NaFe4N4 (space group I4/m) / ML-PBEsol / predicted band gap 0.0 eV
La2BiSe (space group R-3m) / ML-r2SCAN+rVV10 / ΔH_f -1.8 eV/atom
In0.875Ga0.125P/InAs on GaAs(001) / ML-HSE06+SOC (remark: this method failed a lab check) / band offset CBM(InAs) − CBM(In0.875Ga0.125P) -0.5 eV
amorphous Mg67Ge21W12 oxide / ML-r2SCAN+rVV10 (remark: a learned potential made the glass) / E-modulus 102 GPa
(1 1 0) La15Cu2Ag4Ir6 surface (space group Pmc2_1) / ML-RPBE / hydrogen adsorption energy calculated with the RPBE functional -0.6 eV
a-Si0.51B0.38Al0.11O1.76 / ML-r2SCAN (remark: a learned potential made the glass) / static k value 3.9
Pb2(BO3)Br (space group P321), N on O's site / ML-DD-RSH-CAM (remark: further charges may be stable) / E(-1/0) - E_VBM 2.3 eV
β-AlxIn1−xGaO3 (x = 0.75)/β-Al0.75In0.5Ga0.75O3 on a (−201) β-Ga2O3 substrate / an ML model of a dielectric-dependent hybrid+SOC (remark: this method failed a lab check) / band offset VBM(β-Al0.75In0.25GaO3) − VBM(β-Al0.75In0.5Ga0.75O3) -0.3 eV
CaHfxTi1−xO3 (x = 0.25)/KTaO3 on a (001) LaAl0.5Y0.5O3 substrate / an ML model of a dielectric-dependent hybrid+SOC (remark: this method failed a lab check) / band offset CBM(KTaO3) − CBM(CaHf0.25Ti0.75O3) -0.3 eV
Cd(BrO3)F (space group P2_12_12_1) / ML-HSE06 (remark: without LO-TO splitting) / highest phonon wavenumber at q = 0 (without LO–TO splitting) 900 cm-1
(10-11) Re2Tc2C3 surface (space group P6_3/mmc) / ML-r2SCAN / surface formation energy 3.6 J/m2
Lu2Sc3Ga9Pd6 (space group I4/mmm) / ML-r2SCAN / ΔH_f -0.8 eV/atom
In3Ni2Te3Pd12 (space group I-43m), (110) surface / ML-r2SCAN / E_ads(H) from r2SCAN -0.5 eV
amorphous W0.72B0.24C0.04 alloy / ML-r2SCAN (remark: a learned potential made the glass) / energy of formation ΔE_f 0.2 eV/atom
B1 MgO (100) with a stannite-type Cu2CdGeTe4 (001) overlayer, coincidence cell 2 / ML-r2SCAN+rVV10 with HSE06 band edges / band offset VBM(Cu2CdGeTe4) − VBM(MgO) 2.2 eV
HfSn3O5 (space group P2_1/c) / ML-r2SCAN+rVV10 / electron effective mass m* 0.6 m_e
CuSbTeSe (space group R3m) / ML-PBEsol / rigidity modulus 19 GPa
two-layer TiTaS4 slab / ML-r2SCAN+rVV10 (remark: this method failed a lab check) / work of separation 0.34 J/m2
two-layer ZrBr slab / ML-r2SCAN+rVV10 (remark: this method failed a lab check) / work of separation 0.28 J/m2
Cu2NbSn (space group P63/mmc), (11-20) surface / ML-PBEsol / vacuum work function 4.8 eV
monolayer MoSSe (Se side down) on Ti2CCl2 / ML-r2SCAN+rVV10 with HSE06 band edges (remark: this method failed a lab check) / n-type barrier height 1.1 eV
trigonal SiO2 (10-10) with a cubic SrCl2 (111) overlayer, coincidence cell 2 / ML-r2SCAN+rVV10 with HSE06 band edges / band offset VBM(SrCl2) − VBM(SiO2) 1.3 eV
Ag (111) on top of YPO4 (100) (zircon type) / ML-r2SCAN+rVV10 with HSE06 band edges / n-type barrier height 3.6 eV
a-Ta0.81Ti0.19Ox / ML-r2SCAN (remark: a learned potential made the glass) / static k value 21